Output of a DFT surrogate for real and hypothetical materials (not first-principles results)

| crystal | symmetry | theory | room-temperature resistivity [μΩ-cm] |
|---|---|---|---|
| orthorhombic ScWGe2 | Pnnm | ML-r2SCAN | 72 |
| triclinic KIn3HgAu | P-1 | ML-PBEsol + SOC | 34.5 |
| cubic RuGa | Pm-3m | ML-PBEsol | 8.8 |
| orthorhombic Dy2Ga2Al | Immm | ML-PBEsol | 36.0 |
| hexagonal Tb2Zr6InAl9 | P6/mmm | ML-PBEsol | 38.9 |
| trigonal Hf4AlInSi2 | P-3m1 | ML-r2SCAN | 23.8 |
| MnBi3 | Pm-3m | ML-r2SCAN | 44.8 |
| Mn2N | Pnnm | ML-r2SCAN | 53 |